Machine-learning estimates, not calculations

{"formula": "sphalerite (zinc monosulfide)", "case": "Be_Zn-Cl_S", "xc": "ML-hybrid DFT (HSE06)", "binding energy (positive if they attract) (between neutral defects) [eV]": 0.2}
{"formula": "c-diindium trioxide", "case": "Li_In-Kᵢ", "xc": "ML-estimated hybrid DFT (HSE06)", "binding energy (positive if they attract) (Fermi level at the conduction band's bottom) [eV]": 1.49}
{"formula": "rutile SnO2", "sg": "P42/mnm", "case": "Ag on Sn's site next to N on O's site", "xc": "ML-estimated hybrid DFT (HSE06)", "binding energy (positive if they attract) (Ag_Sn(-1) + N_O(0) → Ag_Sn–N_O(-1)) [eV]": 1.4}
{"formula": "α-quartz silicon(IV) oxide", "case": "N_O-Cuᵢ", "xc": "ML-predicted hybrid DFT (HSE06)", "binding energy (positive if they attract) (Fermi level at mid-gap) [eV]": 2.01}